A fitted model's guesses for real and hypothetical materials (not first-principles results):

We ran ML-r²SCAN+rVV10 on amorphous Te82Sn18 oxide (remark: a learned potential made the glass) and found that its Young's modulus is 51 GPa.
When amorphous Sn0.61Mg0.24Zn0.15O1.61 is calculated with ML-r²SCAN+rVV10 (remark: a learned potential made the glass), the Young's modulus is 126 GPa.
We ran ML-r²SCAN+rVV10 on amorphous Bi0.38Ge0.38Ba0.14Ta0.1O1.72 (remark: a learned potential made the glass) and found that its Young's modulus is 52 GPa.
When amorphous Ga85Fe11Zr4 oxide is calculated with ML-r²SCAN+rVV10 (remark: a learned potential made the glass), the Young's modulus is 115 GPa.
When amorphous In0.71Sn0.16Ga0.1Zn0.03O1.565 is calculated with ML-r²SCAN+rVV10 (remark: a learned potential made the glass), the Young's modulus is 112 GPa.
We ran ML-r²SCAN+rVV10 on amorphous C75Ni11Si14 at 2.040 g/cm³ (remark: a learned potential made the glass) and found that its Young's modulus is 163 GPa.
When amorphous Co0.43Al0.26Ta0.22Zr0.09 is calculated with ML-r2SCAN (remark: a learned potential made the glass; the modulus is about 15% above a fully relaxed glass's), the Young's modulus is 148 GPa.
We ran ML-r2SCAN on amorphous Co0.75B0.07P0.18 (remark: a learned potential made the glass; the modulus is about 15% above a fully relaxed glass's) and found that its Young's modulus is 167 GPa.
When amorphous Sn69Co23La8 oxide is calculated with ML-r²SCAN+rVV10 (remark: a learned potential made the glass), the Young's modulus is 119 GPa.
When amorphous Fe0.56Mo0.09Cu0.06B0.29 is calculated with ML-r2SCAN (remark: a learned potential made the glass; the modulus is about 15% above a fully relaxed glass's), the Young's modulus is 190 GPa.
When amorphous Ge0.18Te0.28S0.54 is calculated with ML-r²SCAN+rVV10 (remark: a learned potential made the glass), the Young's modulus is 16 GPa.
When amorphous Zn30Sn29In26Ga15 oxide is calculated with ML-r²SCAN+rVV10 (remark: a learned potential made the glass), the Young's modulus is 112 GPa.